Estimates from a network trained on simulations (not simulated directly):

| Compound | Space group | Functional | Remark | Result |
|---|---|---|---|---|
| non-crystalline Si0.65Hf0.31Zr0.04O0.8N0.8 | - | ML-DFT-r2SCAN | a learned potential made the glass | static k value 11.4 |
| RbKHf4Sb4ON | P2/m | ML-DFT-HSE06 | - | predicted energy band gap 0.00 eV |